Machine-learning estimates for possibly hypothetical materials (not first-principles results):

ML-r2SCAN+rVV10 gives LaAl3Se6 in P-31c a shear modulus G of 13.4 GPa.

ML-DFT-r2SCAN gives a neutral platinum monovacancy in Pt3ZrSc2 in Immm, orthorhombic (in the platinum-rich limit) an energy of formation of 2.78 eV.

ML-r2SCAN+rVV10 gives MgBeSi2P4 in C2 (at 300 K) a κL (isotopically pure) of 34 W/m-K.

ML-DFT-r2SCAN gives amorphous Zr54Ta25Si21 oxide (remark: a learned potential made the glass) a static k value of 16.5.

ML-DFT-r2SCAN gives Hf6BiZrGe8O32 in I-42m, tetragonal a shear modulus G of 90 GPa.

ML-DFT-HSE06 predicts that a LaCsS2(10-11) slab in R-3m, rhombohedral (from the bulk band edges) has an IP of 4.84 eV.

ML-DFT-r2SCAN predicts that AlZn11Y in C2/m, monoclinic has a shear modulus G of 60 GPa.

ML-r2SCAN+rVV10 with HSE06 band edges predicts that a tetragonal VNi3(112)/tetragonal hafnium oxide (101) stack (remark: this method failed a lab check) has a Schottky barrier Φn of 2.34 eV.

ML-DFT-r2SCAN gives CaMnSiS4 in I-4 a predicted band gap of 2.77 eV.

ML-DFT-HSE06 predicts that AgZnS2O8 in C2/m, monoclinic has a predicted band gap of 1.66 eV.

ML-r2SCAN+U predicts that RaCr2O6 in Cmcm has an average electron effective mass of 8.7 m0.

ML-DFT-r2SCAN predicts that a NiZr(010) slab in Cmcm, orthorhombic has a vacuum work function of 3.65 eV.

ML-DFT-HSE06 predicts that fluorine on the oxygen site in CaSr2O3 in P-3m1, trigonal (remark: further charges may be stable) has a (+/0) level relative to the valence band maximum of 4.92 eV.

ML-r2SCAN with HSE06 band edges gives Cu on La's site in LaYO3 in Pnma (remark: further charges may be stable) a (+/0) level relative to the valence band maximum of 1.09 eV.

ML-r2SCAN+D3 gives amorphous arsenic-selenium (36 at.% As and 64 at.% Se) (remark: a learned potential made the glass) a predicted bandgap without tail states of 1.68 eV.

ML-DFT-HSE06 predicts that KCr5Se8 in C2/m has a predicted band gap of 1.00 eV.

ML-DFT-HSE06 gives Sn3SeS2 in P21/m, monoclinic an optical dielectric constant of 12.9.

ML-r2SCAN+rVV10 gives VTiLaO6 in P3, trigonal (remark: without LO-TO splitting) a highest optical phonon frequency at Γ of 784 cm-1.

ML-DFT-r2SCAN gives Hf4Cd6Ir3Se12 in Ibam a formation energy per atom of -0.85 eV per atom.

ML-r2SCAN with HSE06 band edges gives niobium on the zirconium site in ordered PbZr0.5Ti0.5O3 in R3m, rhombohedral (defect formation energy minimized over growth conditions) (remark: further charges may be stable) a formation energy with the Fermi level at midgap of 0.11 eV.

ML-r2SCAN+rVV10 gives 1L-MoS2 contacted by ruthenium(0001) an unrelaxed separation energy per unit area of 1.71 J m-2.

ML-DFT-r2SCAN predicts that PbCeRb2K2S6 in P-1, triclinic has a predicted band gap of 1.18 eV.

ML-r2SCAN+rVV10 with HSE06 band edges predicts that 1L-BiOI contacted by 1T-TaS2 (remark: this method failed a lab check) has a Schottky barrier Φn of 0.45 eV.

ML-DFT-r2SCAN gives Si and Pb on each other's sites in Pb3Si in C2/m, monoclinic (charge: 0) an energy cost of swapping two nearby atoms of 0.89 eV.